Surrogate-model predictions

* SrS(100) [Fm-3m] covered by CdTe(100) [F-43m]: ML-predicted r²SCAN+rVV10 ideal work of separation (W_sep) 0.43 J/m²
* KCl(100) [Fm-3m] covered by ScPt3(100) [Pm-3m]: ML-predicted r²SCAN+rVV10 (remark: this method failed a lab check: work of separation) ideal work of separation (W_sep) 0.49 J/m²
* Mo2B(001) [I4/mcm] covered by Cs(100) [Im-3m]: ML-predicted r²SCAN+rVV10 ideal work of separation (W_sep) 1.18 J/m²
* TeO2(101) [P41212] covered by NiTiO3(0001) [R-3]: ML-predicted r²SCAN+rVV10 ideal work of separation (W_sep) 1.34 J/m²